Estimates for ideal, clean interfaces

compound & method & remark & result \\
\hline
Immm Na2PtO2(010) with an I4_1/amd Sn(110) overlayer & ML-r²SCAN+rVV10 & this method failed a lab check: work of separation & work of separation (WoS) 0.89 J/m2 \\
film of Li(110) on TaB(101) & ML-r²SCAN+rVV10 & this method has passed no lab check, and failed one on pairs that react & interfacial cleavage energy 2.26 J/m2 \\
I-42d AgInTe2(001) with a R-3 La4Ti3O12(0001) overlayer & ML-r²SCAN+rVV10 & - & work of separation (WoS) 0.42 J/m2 \\
Fm-3m Pb(111) with a P6_3/mmc Mg(10-11) overlayer & ML-r²SCAN+rVV10 & - & work of separation (WoS) 1.22 J/m2 \\
Fm-3m Rb2O(100) with a Pm-3m HoRh(100) overlayer & ML-r²SCAN+rVV10 & this method failed a lab check: work of separation & work of separation (WoS) 0.84 J/m2 \\
P4/nmm Ta2Se(001) with a P6_322 Ni3N(0001) overlayer & ML-r²SCAN+rVV10 & - & work of separation (WoS) 1.57 J/m2 \\
Im-3m Li(110) with an I4/mcm Nb5Si3(100) overlayer & ML-r²SCAN+rVV10 & - & work of separation (WoS) 2.14 J/m2 \\
I4/mmm Ba2ZnN2(001) with a P6_3/mmc ZrNi3(10-10) overlayer & ML-r²SCAN+rVV10 & this method failed a lab check: work of separation & work of separation (WoS) 2.43 J/m2 \\
Pm-3m Pd3Sn(110) with a Pm-3m ScRh3(100) overlayer & ML-r²SCAN+rVV10 & - & work of separation (WoS) 3.43 J/m2 \\
film of Ni(111) on ZrC(001) & ML-r²SCAN+rVV10 & this method has passed no lab check, and failed one on pairs that react & interfacial cleavage energy 3.15 J/m2 \\
P6222 NbGe2(10-10) on R-3m KErS2(10-14) & ML-r²SCAN+rVV10 & this method failed a lab check: work of separation & work of separation (WoS) 1.06 J/m2 \\
Pm-3n V3Si(110) with a P-6m2 WC(10-10) overlayer & ML-r²SCAN+rVV10 & - & work of separation (WoS) 5.49 J/m2 \\
R-3m PtCoO2(0001) with an I4/mcm CuAl2(211) overlayer & ML-r²SCAN+rVV10 & - & work of separation (WoS) 6.03 J/m2 \\
F-43m CdTe(110) with a Cmmm Ta5B6(010) overlayer & ML-r²SCAN+rVV10 & this method failed a lab check: work of separation & work of separation (WoS) 1.08 J/m2 \\
Fm-3m PrH2(111) on P42/nmc Nb4O5(201) & ML-r²SCAN+rVV10 & - & work of separation (WoS) 1.85 J/m2 \\
P6_3mc ZnO(0001)A with a P6_3/mmc NiSb(10-11) overlayer & ML-r²SCAN+rVV10 & this method failed a lab check: work of separation & work of separation (WoS) 1.56 J/m2 \\
I222 Ag2BaSnSe4(001) with an I4/mcm Mo5Ge3(110) overlayer & ML-r²SCAN+rVV10 & this method failed a lab check: work of separation & work of separation (WoS) 1.83 J/m2 \\
P6_3/mmc Ru(10-10) with a Fm-3m Yb(100) overlayer & ML-r²SCAN+rVV10 & - & work of separation (WoS) 3.09 J/m2 \\
Pm-3m Ti3AlC(100) on R-3c LaAlO3(10-14) & ML-r²SCAN+rVV10 & this method failed a lab check: work of separation & work of separation (WoS) 1.8 J/m2 \\
Fd-3m Bi2Ir2O7(110) with a Pnma NiSi(111) overlayer & ML-r²SCAN+rVV10 & - & work of separation (WoS) 3.58 J/m2 \\
Amm2 BaTiO3(100) on P63/mmc InGaO3(0001) & ML-r²SCAN+rVV10 & - & work of separation (WoS) 1.21 J/m2 \\
P6_3/mmc Os(10-11) with a R-3c LaCuO3(01-12) overlayer & ML-r²SCAN+rVV10 & - & work of separation (WoS) 4.5 J/m2 \\
F-43m InSb(110) with a P6_3/mmc Tl(0001) overlayer & ML-r²SCAN+rVV10 & this method failed a lab check: work of separation & work of separation (WoS) 0.61 J/m2 \\
P6_3/mmc Hf(0001) with a P6/mmm YbSi2(10-11) overlayer & ML-r²SCAN+rVV10 & - & work of separation (WoS) 3.23 J/m2 \\